Values estimated by a neural network (not simulated directly):

| crystal | space group | theory | formation enthalpy with spin-orbit coupling [eV per atom] |
|---|---|---|---|
| AuMg2Sr | Cmcm, No. 63 | ML-DFT (r2SCAN) | -0.52 |